# A fitted model's guesses for real and hypothetical materials

When glassy (SiO2)0.536(TiO2)0.372(Al2O3)0.093 is calculated with ML-r2SCAN (remark: a learned potential made the glass), the predicted gap with tail states is 3.12 eV. When Ga as a dilute alloying solute in platinum (Pt) is calculated with ML-r2SCAN, the heat of solution from its element is -1.84 eV. When Ni5PtZn2(100) surface [I4/mmm] is calculated with ML-r²SCAN+rVV10, the surface energy is 2.35 J/m2. We ran ML-r2SCAN on sinoite (disilicon dinitride oxide) (remark: without LO-TO splitting) and found that its top optical phonon is 1136 cm-1. We ran ML-r2SCAN on LiCa2Mg [Fd-3m] and found that its phonon-limited resistivity at 300 K is 18.7 μΩ cm. We ran ML-r²SCAN+rVV10 on Zn5S4F2 [I4_1/amd] and found that its predicted band gap is 2.42 eV. We ran an ML model of an optimally tuned hybrid with spin-orbit coupling on LiLaO2 [P2_1/c] and found that its predicted band gap is 5.95 eV. We ran ML-r²SCAN+rVV10 on glassy (SiO2)0.792(ZrO2)0.167(Al2O3)0.042 (remark: a learned potential made the glass) and found that its density is 2.66 g/cm³. We ran ML-r2SCAN on LaMgNi10 [Pmmm] and found that its shear modulus is 72 GPa. We ran ML-r2SCAN on W2IrC3(10-10) surface [P6_3/mmc] and found that its work function is 5.12 eV. When the interface between Ta(110) and Ga2O3(01−12) (corundum structure) is calculated with ML-r²SCAN+rVV10 (remark: this method failed a lab check), the work of separation is 2.98 J/m². When TaBiAu2Se2S2 [P2/c] (at 300 K) is calculated with ML-r2SCAN, the isotopically pure lattice thermal conductivity is 1.05 W/(m K). When BaLaMnSe4 [P-1] is calculated with ML-r²SCAN+rVV10, the hole mass is 1.30 m_e. When amorphous In32Te36Se32 is calculated with ML-r²SCAN+rVV10 (remark: a learned potential made the glass), the formation energy is -0.35 eV/atom. We ran ML-r2SCAN on Lu2CoIr3 [P6_3/mmc] and found that its bulk modulus is 196 GPa. We ran ML-r²SCAN with HSE06 band edges on the interface between Sc3In and 3C-SiC(110) (remark: this method failed a lab check) and found that its electron barrier is 0.49 eV. We ran ML-r2SCAN on Ba2NiPt4Sb3 [P-4m2] and found that its plasma frequency is 3.44 eV. We ran ML-HSE06 on glassy Al0.49Si0.42Sc0.09O1.286N0.282 (remark: a learned potential made the glass) and found that its predicted gap with tail states is 4.52 eV. We ran ML-r²SCAN+rVV10 on the interface between Sb(0001) and Sr-terminated SrHfO3(010) (orthorhombic perovskite type) (remark: this method failed a lab check) and found that its work of separation is 0.36 J/m². We ran ML-r²SCANh on ScIn23Al8P32 [P-42m] and found that its predicted band gap is 2.26 eV. When the (011) surface of MgAuSb3 [Pbcm] is calculated with ML-r2SCAN, the surface energy is 0.40 J/m2. We ran ML-r²SCAN+rVV10 with HSE06 band edges on 1L GeSe/Rh(111) (remark: this method failed a lab check) and found that its electron barrier is 0.79 eV. We ran ML-HSE06 on glassy Ga13Si4As11Te72 (at.%) (remark: a learned potential made the glass) and found that its predicted gap without tail states is 1.32 eV. When BaCa7Mn3Ti5O24 [Cm] is calculated with ML-r²SCAN+U, the hole mass is 2.19 m_e.